According to ML-DFT (r2SCAN), Pd<sub>2</sub>AlB<sub>2</sub>C (space group I4/mmm, No. 139) has an imaginary part of the dielectric constant due to interband transitions at 0.75 eV of 13.4.

According to ML-DFT (r2SCAN), LaAl2Ga4 (space group Cmmm) has an imaginary part of the dielectric constant due to interband transitions at 0.75 eV of 82.

According to ML-DFT (r2SCAN), Zr<sub>28</sub>Li<sub>4</sub>C<sub>7</sub>O<sub>8</sub> (space group P2/m, No. 10) has an imaginary part of the dielectric constant due to interband transitions at 0.75 eV of 33.9.

According to ML-r²SCAN+rVV10, NiSc<sub>2</sub>Te (space group R-3m, No. 166) has an imaginary part of the dielectric constant due to interband transitions at 0.75 eV of 24.1.